ML-r2SCAN predicts that Nb3NiTe5V2Y4 (P4/nmm, tetragonal) has a formation enthalpy of -0.9 eV/atom.